Rough figures, taken from calculations and perturbed at random.

Turning to substitutional Sn on Ge or Si sites at the Si₀.₇₅Ge₀.₂₅/Si(001) interface (0.42 × 10¹⁴ atoms per square centimeter) (remark: the alloy is an ordered stand-in), the approximate r2SCAN band offset shift (Si₀.₇₅Ge₀.₂₅ − Si) amounts to 0.00 eV.
The Em in the (0 1 0) plane (upper bound) for sulfur interstitial migration in ordered ferroelectric HfO₄Zr (doubly positive), according to approximate r2SCAN, is about 1.5 eV.
Using approximate r2SCAN with HSE06 band edges, we find that the p-type barrier height for V₂Ga₅ in contact with Ga₂AsP(001) (remark: this method failed its lab check) is 0.9 eV.
Using approximate HSE06, we find that the metastable (2-/3-) triple acceptor level above the valence band for Ti on Hf's site next to a vacancy of Hf in HfO2 (Pca21) (remark: Ti_Hf–v_Hf can rearrange into a lower defect) is about 2.39 eV.
We report the approximate r2SCAN barrier to long-range migration in three dimensions for Mo migration by the interstitial mechanism in Ge (Fd-3m, diamond-cubic, charge 0) (remark: At the highest saddle the closed shell isn't the lowest electronic state; If the spin changes on the way, to 2 unpaired electrons, the barrier in r2SCAN in the smaller cell could be as low as 0.80 eV; If the spin changes on the way, to 4 unpaired electrons, the barrier in r2SCAN could be as low as 0.80 eV; If the spin changes on the way, to 4 unpaired electrons, the barrier in HSE06 could be as low as 0.87 eV) as 1.75 eV.
Going by approximate r2SCAN, the barrier to long-range migration in three dimensions for Pt migration by the interstitial mechanism in InP (F-43m, zinc-blende, charge +1, unpaired electrons: 1) should be about 1.2 eV.
Entry for P63/mmc BN(0001) on P63/mmc Na3Sb(0001): approximate r2SCAN+rVV10 with HSE06 band edges electron barrier from Na₃Sb into BN = 0.56 eV.
Approximate r2SCAN puts the 2D migration barrier in the (1 0 0) plane for germanium interstitial migration in monoclinic O₂Zr (net charge 0) at 2.9 eV.
Entry for the hydrogen-carbon pair (Hᵢ–C_{Si}) in β-N₄Si₃: approximate HSE06 binding energy (positive if bound) for neutral pair from neutral constituents = 2.60 eV.
Here the ideal work of separation (W_sep) for a rhombohedral Y₂C(10-14)/orthorhombic GeAsSe(001) stack (remark: this method failed a lab check: work of separation) is given by approximate r2SCAN+rVV10 as 2.5 J m⁻².
If approximate r2SCAN+rVV10 with HSE06 band edges is used for Mo₀.₂₅W₀.₇₅Te₂/GaSe bilayer, the resulting electron barrier from GaSe into Mo₀.₂₅W₀.₇₅Te₂ is -0.20 eV.
The approximate HSE06 (VASP, unrelaxed) segregation energy with respect to a bulk site for wide sample 1 of the contact of amorphous Ti₀.₅₀Si₀.₅₀ on silicon with Si replaced by B at plane 3, site 1 (4 Si neighbours) is about -1.05 eV.
Based on approximate r2SCAN+rVV10 with HSE06 band edges, the electron barrier from MoSi₂N₄ into Mo₀.₇₅W₀.₂₅S₂ for Mo₀.₇₅W₀.₂₅S₂/MoSi₂N₄ bilayer is estimated at about -0.73 eV.
The predicted segregation energy E_seg from the GaSb interior for interfacial Sb-site N in the InAs/GaSb(001) heterostructure (1.33 × 10¹⁴ atoms per square centimeter), using approximate r2SCAN, is -0.30 eV.
Note on a vacancy on the calcium sublattice in cubic CaF₂ (remark: the host may rearrange around v_Ca(0)): acceptor ionization energy (0/-) with approximate r2SCAN is about 0.52 eV.
In this work, the metastable (2+/+) double donor level below the conduction band for the vacancy-tantalum pair (V_{O}–Ta_{Sn}) in rutile O₂Sn (P4₂/mnm, No. 136) at the approximate HSE06 level is about 1.20 eV.
For a system consisting of Sn in place of Ge at the interface of GaAs on Ge(001) (0.78×10¹⁴ per cm²), the approximate r2SCAN band offset shift (GaAs − Ge) is about 0.0 eV.
With the approximate r2SCAN+rVV10 with HSE06 band edges functional, the n-type barrier height for the Sb(01-12)/1L-MoSSe (Se side down) junction (remark: this method failed a lab check: a barrier's change between two contacts, against spectra) works out to 0.20 eV.
